Surrogate-model predictions

## P21/m Ta2Se3(10-1) on P2/c ScNbO4(010)
estimated r2SCAN+rVV10 results
remark: this method failed a lab check: work of separation
work of separation: 0.3 J/m²

## Fm-3m Cu(100) on Fd-3m YNi2(111)
estimated r2SCAN+rVV10 results
work of separation: 3 J/m²

## Gd2BiO2(101) (I4/mmm) with a PtSi(011) (Pnma) overlayer
estimated r2SCAN+rVV10 results
work of separation: 1.5 J/m²

## I41/amd YSi2(001) on R-3m NaErS2(10-14)
estimated r2SCAN+rVV10 results
remark: this method failed a lab check: work of separation
work of separation: 0.6 J/m²

## LaAlO3(10-14) (R-3c) with a SiC(110) (F-43m) overlayer
estimated r2SCAN+rVV10 results
work of separation: 3.2 J/m²

## BaHI(001) (P4/nmm) with a ZnF2(100) (P42/mnm) overlayer
estimated r2SCAN+rVV10 results
work of separation: 0.6 J/m²

## P3112 V6C5(0001) on F-43m ZnTe(111)A
estimated r2SCAN+rVV10 results
remark: this method failed a lab check: work of separation
work of separation: 1.5 J/m²

## KLaO2(0001) (R-3m) with a VIr3(110) (Pm-3m) overlayer
estimated r2SCAN+rVV10 results
remark: this method failed a lab check: work of separation
work of separation: 0.6 J/m²

## Cs2S(101) (Pnma) with a Zn(0001) (P63/mmc) overlayer
estimated r2SCAN+rVV10 results
remark: this method failed a lab check: work of separation
work of separation: 0.5 J/m²

## SrTe(100) (Fm-3m) with a Ni3Se2(10-11) (R32) overlayer
estimated r2SCAN+rVV10 results
remark: this method failed a lab check: work of separation
work of separation: 0.5 J/m²

## GeO2(10-11) (P3121) with a ScNi2(111) (Fd-3m) overlayer
estimated r2SCAN+rVV10 results
remark: this method failed a lab check: work of separation
work of separation: 3.2 J/m²

## SiO2(001) (P41212) with a Lu2Ti2O7(100) (Fd-3m) overlayer
estimated r2SCAN+rVV10 results
work of separation: 2.3 J/m²

## LaAlO3(10-14) (R-3c) with a FeRh(100) (Pm-3m) overlayer
estimated r2SCAN+rVV10 results
remark: this method failed a lab check: work of separation
work of separation: 1.7 J/m²

## Ag3PS4(100) (Pmn21) with a TaAs2(20-1) (C2/m) overlayer
estimated r2SCAN+rVV10 results
remark: this method failed a lab check: work of separation
work of separation: 0.9 J/m²

## Fm-3m LiBr(110) on Cmcm AgCuS(010)
estimated r2SCAN+rVV10 results
work of separation: 0.4 J/m²

## R-3m PtCoO2(0001) on P-3m1 Ta2C(10-10)
estimated r2SCAN+rVV10 results
work of separation: 7.8 J/m²